# A fitted model's guesses for real and hypothetical materials

| crystal | symmetry | functional | predicted Eg (with SOC) [eV] |
|---|---|---|---|
| Sr4Sn3O12 | P21/c | ML-HSE06 | 3.74 |
| BiCuOCl2 | R3m | ML-HSE06+D3 | 1.70 |
| Rb2LaAgGe2Se7 | P-1 | ML-HSE06 | 2.15 |
| Ba4Zr3Co2Ir2 | I41md | ML-r2SCAN | 0.00 |
| CaYNiF7 | Pccm | ML-r2SCAN+U | 5.31 |
| MgRh2Te | P4/mmm | ML-HSE06 | 0.00 |
| Mg3(SeO3)2Br2 | C2/m | ML-r2SCAN+rVV10 | 4.33 |
| Li2PbGeSe4 | I222 | ML-HSE06 | 1.62 |
| CaMo2S4 | I-4m2 | ML-r2SCANh | 1.27 |
| RbZnSeF | P63mc | ML-HSE06 | 2.95 |
| MnGa2TeO8 | Cmmm | ML-HSE06 | 2.86 |
| K4SrV2S8 | P-3 | ML-HSE06 | 2.42 |